glassy Si0.53B0.25Ge0.15Mg0.07O1.81 was studied in ML-r2SCAN+rVV10 (remark: a learned potential made the glass), where its Young's modulus equals 52 GPa.

Within ML-r2SCAN+rVV10, glassy Co0.21Si0.48H0.31 (2.368 g/cm3) (remark: a learned potential made the glass) is found to have a Young's modulus of 126 GPa.

glassy Zn0.44Ti0.29Sn0.27O1.56 was studied in ML-r2SCAN+rVV10 (remark: a learned potential made the glass), where its Young's modulus equals 112 GPa.

glassy Zr0.53Ca0.43Nb0.04O1.59 was studied in ML-r2SCAN+rVV10 (remark: a learned potential made the glass), where its Young's modulus equals 103 GPa.

Within ML-r2SCAN+rVV10, amorphous Zn74Sb18Ga8 oxide (remark: a learned potential made the glass) is found to have a Young's modulus of 97 GPa.

glassy Si0.39C0.41O0.09H0.11 (2.458 g/cm3) was studied in ML-r2SCAN+rVV10 (remark: a learned potential made the glass), where its Young's modulus equals 197 GPa.

glassy La0.59Lu0.26Si0.15O1.58 was studied in ML-r2SCAN+rVV10 (remark: a learned potential made the glass), where its Young's modulus equals 86 GPa.

melt-quenched amorphous W0.74Mg0.19La0.07 was studied in ML-r²SCAN (remark: a learned potential made the glass; the modulus is about 15% above a fully relaxed glass's), where its Young's modulus equals 120 GPa.

Within ML-r2SCAN+rVV10, glassy Ge0.6As0.17Te0.13Se0.1 (remark: a learned potential made the glass) is found to have a Young's modulus of 47 GPa.

amorphous In38Ga33Sn29 oxide was studied in ML-r2SCAN+rVV10 (remark: a learned potential made the glass), where its Young's modulus equals 118 GPa.

glassy Sn0.42Se0.58 was studied in ML-r2SCAN+rVV10 (remark: a learned potential made the glass), where its Young's modulus equals 24 GPa.

Within ML-r2SCAN+rVV10, glassy Ti0.26In0.23Sb0.26Se0.25 (remark: a learned potential made the glass) is found to have a Young's modulus of 45 GPa.

Within ML-r2SCAN+rVV10, amorphous Ta45Al24Bi22Ti9 oxide (remark: a learned potential made the glass) is found to have a Young's modulus of 87 GPa.

Within ML-r2SCAN+rVV10, glassy Si0.22Se0.27S0.51 (remark: a learned potential made the glass) is found to have a Young's modulus of 11 GPa.

Within ML-r2SCAN+rVV10, glassy Ge0.11As0.41Te0.36Se0.12 (remark: a learned potential made the glass) is found to have a Young's modulus of 20 GPa.

Within ML-r2SCAN+rVV10, glassy Sn0.05Ge0.31Se0.64 (remark: a learned potential made the glass) is found to have a Young's modulus of 18 GPa.

Within ML-r²SCAN, amorphous W79Hf14Ni7 (remark: a learned potential made the glass; the modulus is about 15% above a fully relaxed glass's) is found to have a Young's modulus of 186 GPa.

Within ML-r2SCAN+rVV10, amorphous Al53Co28Si19 oxynitride with 60% N (remark: a learned potential made the glass) is found to have a Young's modulus of 179 GPa.

glassy K0.41B0.26Si0.17Al0.16O1.18 was studied in ML-r2SCAN+rVV10 (remark: a learned potential made the glass), where its Young's modulus equals 32 GPa.

Within ML-r2SCAN+rVV10, glassy Zr0.68Sr0.25Y0.07O1.72 (remark: a learned potential made the glass) is found to have a Young's modulus of 106 GPa.

amorphous Fe85P8Y7 was studied in ML-r²SCAN (remark: a learned potential made the glass; the modulus is about 15% above a fully relaxed glass's), where its Young's modulus equals 124 GPa.

Within ML-r2SCAN+rVV10, glassy silicon magnesium oxynitride (Mg/(Si+Mg) = 0.28, N/(N+O) = 0.43) (remark: a learned potential made the glass) is found to have a Young's modulus of 146 GPa.

glassy Al0.83Zn0.17O1.42 was studied in ML-r2SCAN+rVV10 (remark: a learned potential made the glass), where its Young's modulus equals 145 GPa.

amorphous SnO₂–Ga₂O₃–HfO₂–Al₂O₃ (73.1 mol% SnO₂, 8 mol% Ga₂O₃, 12.6 mol% HfO₂, 6.3 mol% Al₂O₃) was studied in ML-r2SCAN+rVV10 (remark: a learned potential made the glass), where its Young's modulus equals 136 GPa.